Within ML-r2SCANh, Ni3SO6 (R3) is found to have a largest atomic moment of 1.68 μB.

Within ML-HSE06, tetragonal Ni₂AlZr₂N₅ (I4/mmm) is found to have a largest atomic moment of 1.40 μB.

orthorhombic K₂Li₃Ca₂VGe₄ (Cmmm) was studied in ML-LAK, where its largest atomic moment equals 1.61 μB.

trigonal Ni₃MnO₆ (P-3m1) was studied in ML-r²SCAN, where its largest atomic moment equals 2.79 μB.